crystal; symmetry; method; bulk modulus B [GPa]
ErNiGeH; P3̄m1; ML-r²SCAN; 114
AlF3; P4/mbm; ML-r²SCAN; 112
In2UO6; Pbcn; ML-r²SCAN+rVV10; 160
V₁₄Fe₃NiRh₂; P3; ML-r²SCAN; 193
Zr₂Cr₅Ge₃Bi₅O₂₅; P1̄; ML-r²SCAN+U+rVV10; 156
Ca21Mn7CuB2O32; Fmm2; ML-r²SCAN+U; 118
Li₂MnPtO₆; C2; ML-r²SCAN; 94
NaSr15CdCu7O24; P1; ML-r²SCAN+U; 103
Sc₃Ni₂Al₄; Cmcm; ML-r²SCAN; 108
CsZn₆Ir₅PtAl₂Te₂; P3m1; ML-r²SCAN; 61
LiNbMoB₆; P2; ML-r²SCAN; 251
Ca₃CuGa₂; Cmmm; ML-r²SCAN; 41.0